Neural-network predictions for possibly hypothetical materials (not calculations):

ML-r2SCAN run on Pd4CoGa (space group #156) finished: energy of formation = -0.26 eV/atom
ML-r2SCAN+rVV10 run on glassy Ge29P10Se61 (remark: a learned potential made the glass) finished: density = 4.08 g/cm³
ML-r2SCAN run on Th2(SeN2)N2 (space group #164), temperature: 300 finished: mean lattice thermal conductivity with one isotope of each element at 300 K by the Boltzmann equation in r2SCAN = 8.8 W/(m K)
ML-r2SCAN run on non-crystalline Ti28Mg36K36 (remark: a learned potential made the glass) finished: density = 2.41 g/cm³